Zr2Mn6FeSi8 (P4/m, No. 83) | ML-r²SCAN | estimated band gap 0.0 eV
Mg7(HNbO4)4(NbO4)2 (P-1, No. 2) | ML-r²SCAN | bulk modulus 81 GPa
MgAl2O4(100)/TiO2(112) [I41/amd] | ML-r2SCAN+rVV10 with HSE06 band edges | valence offset (film less substrate) -0.6 eV
MgZnBeO3 (C2/c) | ML-r2SCAN+rVV10 | static permittivity 9
V8RhPtAu2 (C2/m, No. 12) | ML-r²SCAN | plasma frequency 2.4 eV
a-SiTaYAlOx (Si:Ta:Y:Al = 50:32:11:7) | an ML model of a learned potential | density 4.2 g/cm³
Tl2MgS2(130) slab (Ibam, No. 72), from the bulk band edges | ML-r2SCAN+rVV10 | ionization energy 4.7 eV
ScNbO3 (Pmmn, No. 59) | ML-r2SCAN, quasi-harmonic to first order | mean linear thermal expansion at 300 K by r2SCAN 5 10⁻⁶/K
BaNi2P2 (I4/mmm, No. 139) | ML-r²SCAN | shear modulus 39 GPa
La2MgGa9Sb6Rh4 (P-6m2, No. 187) | ML-r²SCAN | energy of formation -0.6 eV/atom
PbAlIO6 (P312, No. 149) | ML-r²SCAN | energy of formation -1.4 eV/atom
W, dilute Si impurity | ML-r²SCAN | heat of solution from its element 0.5 eV